None of the values below was calculated or measured; each is a machine-learned estimate of what the named method would yield. Some random noise has been added.

If you need the pair binding energy (neutral charge states, negative if unbound) for substitutional Re directly beside one Mn atom in an interstitial position in Si, estimated HSE06 gives 1.89 eV.
For a single W atom replacing Be immediately neighbouring P occupying one O site in BeO, we find the estimated HSE06 binding energy (neutral pair relative to its separate neutral parts, positive if bound) to be 7.26 eV.
Modelling Mg(0001)/rock salt-type TiN(001) with 12.2 O atoms per square nanometre between film and substrate (remark: not checked against measurements) with estimated r2SCAN, one finds that the impurity-modified work of separation is 2.0 J/m2.
Result for the nearest-neighbour configuration of interstitial Mo and interstitial Zn in zircon, ZrSiO4, estimated HSE06 level, pair binding energy (neutral charge states, negative if unbound): about 0.1 eV.
The estimated r2SCAN prediction for the solute segregation energy (energy with the dopant at its preferred interface site less that with it in the semiconductor) of an extra S atom between lattice sites at the amorphous Zr0.8Sc0.2O1.9/Ge(001) interface (remark: an idealized interface; a learned potential made the glass) is -2.3 eV.
As for a single Mn interstitial and interstitial Ag in adjacent positions in the Si3N4 (P63/m) lattice (remark: all defects neutral), the defect-pair binding energy with estimated HSE06 comes out at 1.0 eV.
This section concerns a vacant Zn site paired with substitutional Cd on the Zn site at nearest-neighbour distance in ZnSe (remark: all defects neutral), whose pair binding energy in estimated HSE06 is 0.9 eV.
Question: For HfGeO4(001) (scheelite structure) coated with Au(001), with 6.8 atoms of H per square nanometre at the boundary (remark: not checked against measurements), what is the work of separation (relaxed separated slabs minus the joined interface, per unit area, with the impurity on its preferred side) in estimated r2SCAN? Answer: about 0.3 J/m2.
For the neutral complex binding energy of zinc-blende GaAs with the S_i defect sitting right next to the Pd interstitial, estimated HSE06 yields 1.0 eV.
The value we adopt for the estimated HSE06 neutral complex binding energy of the Sn-on-Ge substitution in the first coordination shell of a single Ga atom replacing Ge in germanium is about 0.36 eV.
Q: What is the estimated HSE06 total neutral-cluster binding energy for the Zn2Se2V complex in Si? A: 8.9 eV.
With the estimated r2SCAN functional, the relaxed work of separation for a film of Cr(110) on matlockite-type LaOBr(001) with 3/4 ML of Cr at the interface (remark: not checked against measurements) works out to about 0.45 J/m2.
With the estimated r2SCAN functional, the minimum segregation energy (interface minus semiconductor interior, at the most favourable site) for an interface between amorphous SiO2 and Ge(001) containing one Pt atom in an interstitial position (remark: an idealized interface; a learned potential made the glass) works out to about -1.1 eV.
Entry for the Cu(001)/α-MoB-type MoB(112) stack with S at 10.4 atoms per nm² between the layers (remark: this method has passed no lab check, and failed one on pairs that react): estimated r2SCAN+rVV10 work of separation = 1.35 J/m².
Density functional theory with estimated r2SCAN puts the dopant segregation energy (positive if the dopant prefers the semiconductor interior to every interface site) for the Pt_i defect at the Pd/Si(110) interface (remark: an idealized interface) at -2.84 eV.
